ML-DFT (r2SCAN) gives a neutral N vacancy in Sr3Al2N4 in Pnna (N-rich) a formation enthalpy of 4.05 eV.
ML-RPBE predicts that the (11-20) surface plane of Bi$_{2}$MgY$_{6}$ in P-62m, hexagonal has a H adsorption energy (RPBE) of -1.01 eV.